Estimates, from a fitted model

# ML-estimated characteristic Debye temperature [K]; ML-estimated total thermal conductivity [W/m·K]
Si20V2Y 588, 7.3
Mn1.91Tm0.75Rh5B2 362, 11.3
DyGe2Rh2 315, 18.9
C2Os 605, 73
SbV 303, 8.8
AgGeY 336, 2.44
MnRh3 428, 47.8
KSi3Ti 440, 16.6
FePrSb 249, 3.10
LuTl6Si6 192, 10.1
Ta5Pt9C7 289, 10.9
Co4LuMn [F-43m, #216] 321, 14.2
ScNb4CN4 606, 28.8
Ni0.56Au0.44 256, 50
LuPPd2 232, 11.0
Ta0.92Ti0.08C 610, 38.1
Br3Eu 149, 1.14
LuTe12 [Fm-3m, #225] 150, 6.7
CsSb2 [Fd-3m, #227] 137, 0.83
BiCo3Ga 282, 9.6
SiO1.8Se0.2 475, 4.72
Ca2Ce6P5 265, 2.33
GeNW2Y 334, 12.6
Ca2Cu2NiPt2S2 243, 8.5
Ba0.42Ni4Sb10.34Pb1.66 240, 10.0
Nb0.1Zr0.9 [Im-3m, #229] 204, 11.7
As3BaNi5 311, 11.4
RbTa3 164, 15.1
B2Rh2Ta 328, 13.5
Ba3CsLu4O12 312, 1.93
CsGa 128, 1.18
AsCuKO4 318, 2.81